Estimates for ideal, clean interfaces

| crystal | theory | remark | work of separation [J/m2] |
|---|---|---|---|
| tetragonal Cr5B3(001) on cubic Cu3VS4(100) | ML-r2SCAN+rVV10 | this method failed a lab check: work of separation | 3.11 |
| γ-Ni(100) on hexagonal NbSi2(0001) | ML-r2SCAN+rVV10 | - | 4.94 |